Surrogate-model predictions

Q: What does ML-r2SCAN+rVV10 give for Cmc21 Bi2SiO5(100) on P42/nmc ZrO2(100)?
A: The work of interfacial separation is 1.61 J m-2.

Q: What does ML-r2SCAN+rVV10 give for α-MoB(001) on a trigonal Ni2In3(01-11) substrate?
A: The work of interfacial separation is 2.6 J m-2.

Q: What does ML-r2SCAN+rVV10 give for δ-NbN(100) on an antiperovskite Ti3InN(100) substrate?
A: The work of interfacial separation is 2.94 J m-2.

Task: estimate the ML-r2SCAN+rVV10 result for Im-3m Cs(110) on R-3m GeSb2Te4(0001) (remark: this method failed a lab check: work of separation).
Answer: work of interfacial separation 0.7 J m-2

Q: What does ML-r2SCAN+rVV10 give for P42/mnm TaO2(100) on Pnma YCuS2(001) (remark: this method failed a lab check: work of separation)?
A: The work of interfacial separation is 0.46 J m-2.

Task: estimate the ML-r2SCAN+rVV10 result for I41md NbAs(001) on P63/mmc Hf(10-10).
Answer: work of interfacial separation 4.39 J m-2

Q: What does ML-r2SCAN+rVV10 give for cubic LaPb3(111) on a hexagonal MgB2(0001) substrate?
A: The work of interfacial separation is 2.45 J m-2.

Q: What does ML-r2SCAN+rVV10 give for cubic YbHg(100) on an orthorhombic YGe3(021) substrate?
A: The work of interfacial separation is 2.32 J m-2.

Task: estimate the ML-r2SCAN+rVV10 result for tetragonal Nb21S8(100) on a rock-salt PaN(100) substrate.
Answer: work of interfacial separation 3 J m-2

Task: estimate the ML-r2SCAN+rVV10 result for P6/mmm LaZn5(10-10) on Fm-3m SrO(100) (remark: this method failed a lab check: work of separation).
Answer: work of interfacial separation 0.92 J m-2

Task: estimate the ML-r2SCAN+rVV10 result for B2 TiTc(110) on an orthorhombic Sb2S3(101) substrate (remark: this method failed a lab check: work of separation).
Answer: work of interfacial separation 2.8 J m-2

Task: estimate the ML-r2SCAN+rVV10 result for P-6m2 MoP(10-10) on F-43m ZnS(110) (remark: this method failed a lab check: work of separation).
Answer: work of interfacial separation 0.71 J m-2

Q: What does ML-r2SCAN+rVV10 give for Fm-3m Co2MnSi(110) on P63/mmc Nd(0001)?
A: The work of interfacial separation is 2.98 J m-2.

Task: estimate the ML-r2SCAN+rVV10 result for InSe(0001) (P-6m2) on a cubic Rb2TeCl6(111) substrate.
Answer: work of interfacial separation 0.2 J m-2

Q: What does ML-r2SCAN+rVV10 give for orthorhombic LiC(011) on a rhombohedral BaSnF6(10-10) substrate?
A: The work of interfacial separation is 0.44 J m-2.

Q: What does ML-r2SCAN+rVV10 give for bcc Ta(110) on a cubic RbI(110) substrate (remark: this method failed a lab check: work of separation)?
A: The work of interfacial separation is 0.53 J m-2.

Q: What does ML-r2SCAN+rVV10 give for tetragonal PdHg(101) on an orthorhombic BaPd(010) substrate?
A: The work of interfacial separation is 1.49 J m-2.

Q: What does ML-r2SCAN+rVV10 give for orthorhombic MoP2(010) on a fcc Pd(111) substrate?
A: The work of interfacial separation is 3.2 J m-2.

Task: estimate the ML-r2SCAN+rVV10 result for Pm-3n Mo3Ge(100) on Cmc21 Bi2GeO5(100) (remark: this method failed a lab check: work of separation).
Answer: work of interfacial separation 2.76 J m-2

Q: What does ML-r2SCAN+rVV10 give for the Pt(001)–BaWO4(101) interface (remark: this method failed a lab check: a work of adhesion's change between two substrates)?
A: The work of separation (WoS) is 0.71 J m-2.

Q: What does ML-r2SCAN+rVV10 give for tetragonal Nb5Ge3(110) on a hexagonal Cr2AlC(0001) substrate?
A: The work of interfacial separation is 4.95 J m-2.

Q: What does ML-r2SCAN+rVV10 give for R32 Ni3Se2(01-12) on P63/m Nb3S4(10-10)?
A: The work of interfacial separation is 1.18 J m-2.

Q: What does ML-r2SCAN+rVV10 give for orthorhombic AlGaN2(010) [wurtzite (10-10)] on a zircon-type TaBO4(110) substrate?
A: The work of interfacial separation is 1.13 J m-2.

Q: What does ML-r2SCAN+rVV10 give for monoclinic Ag2SiS3(001) on a layered antiperovskite Na4OI2(001) substrate?
A: The work of interfacial separation is 0.41 J m-2.

Q: What does ML-r2SCAN+rVV10 give for hexagonal TaSi2(10-10) on a cubic KBr(110) substrate (remark: this method failed a lab check: work of separation)?
A: The work of interfacial separation is 0.97 J m-2.

Q: What does ML-r2SCAN+rVV10 give for tetragonal Hf5Te4(110) on a trigonal TiS2(0001) substrate (remark: this method failed a lab check: work of separation)?
A: The work of interfacial separation is 1.1 J m-2.

Task: estimate the ML-r2SCAN+rVV10 result for tetragonal NbP(001) on an orthorhombic Ca2SiO4(100) substrate (remark: this method failed a lab check: work of separation).
Answer: work of interfacial separation 1.47 J m-2

Q: What does ML-r2SCAN+rVV10 give for Fm-3m LaSb(100) on Fm-3m Ag(100)?
A: The work of interfacial separation is 1.35 J m-2.

Q: What does ML-r2SCAN+rVV10 give for orthorhombic Cr3C2(001) on a cubic FeCo(110) substrate?
A: The work of interfacial separation is 4.78 J m-2.

Q: What does ML-r2SCAN+rVV10 give for Fm-3m Fe3Al(100) on Pn-3m SiC2N4(100) (remark: this method failed a lab check: work of separation)?
A: The work of interfacial separation is 1.05 J m-2.

Task: estimate the ML-r2SCAN+rVV10 result for monoclinic NbSb2(10-1) on a tetragonal Mo5Si3(101) substrate.
Answer: work of interfacial separation 2.33 J m-2

Q: What does ML-r2SCAN+rVV10 give for marcasite-type CuSe2(010) on a rhombohedral KSmS2(10-14) substrate (remark: this method failed a lab check: work of separation)?
A: The work of interfacial separation is 0.4 J m-2.